Values estimated by a neural network for known or invented materials (not first-principles results):

ML-r²SCAN+rVV10 with HSE06 band edges run on I-42d CuBS2(110) on Pm-3m Mn3BiN(110) finished: valence band step from Mn3BiN to CuBS2 = -0.90 eV
ML-r²SCAN+rVV10 with HSE06 band edges run on cubic Rb2Se (110) covered by rhombohedral GeTe (11-20) finished: valence band step from Rb2Se to GeTe = 1.54 eV
ML-r²SCAN+rVV10 with HSE06 band edges run on hexagonal LaSeF (10-12) covered by tetragonal Ba4As2O (101), coincidence cell 2 finished: valence band step from LaSeF to Ba4As2O = 1.56 eV
ML-r²SCAN+rVV10 with HSE06 band edges run on P4/mbm KAlF4(001) on Pmn21 Cu2CdSiSe4(010) finished: valence band step from Cu2CdSiSe4 to KAlF4 = -2.31 eV
ML-r²SCAN+rVV10 with HSE06 band edges run on cubic GaAs (110) covered by cubic K2Pt (110), coincidence cell 2 finished: valence band step from GaAs to K2Pt = -0.84 eV
ML-r²SCAN+rVV10 with HSE06 band edges run on rhombohedral MgCN2 (01-12) covered by rock-salt MgO (100) finished: valence band step from MgCN2 to MgO = -0.58 eV
ML-r²SCAN+rVV10 with HSE06 band edges run on tetragonal Ba2ZrO4 (001) covered by cubic SrZrO3 (100) finished: valence band step from Ba2ZrO4 to SrZrO3 = 0.11 eV
ML-r²SCAN+rVV10 with HSE06 band edges run on cubic Si (110) covered by monoclinic Ga4GeO8 (001) finished: valence band step from Si to Ga4GeO8 = -3.20 eV
ML-r²SCAN+rVV10 with HSE06 band edges run on monoclinic BiVO4 (010) covered by rhombohedral LaAlO3 (01-12) finished: valence band step from BiVO4 to LaAlO3 = 0.77 eV
ML-r²SCAN+rVV10 with HSE06 band edges run on cubic CsPbF3 (110) covered by spinel Mg2GeO4 (110) finished: valence band step from CsPbF3 to Mg2GeO4 = -2.59 eV
ML-r²SCAN+rVV10 with HSE06 band edges run on rhombohedral KErTe2 (10-14) covered by cubic BaTe (100) (remark: 4f levels left out) finished: valence band step from KErTe2 to BaTe = -0.39 eV
ML-r²SCAN+rVV10 with HSE06 band edges run on monoclinic Cu2GeSe3 (010) covered by orthorhombic MgTi2O5 (110) finished: valence band step from Cu2GeSe3 to MgTi2O5 = -3.18 eV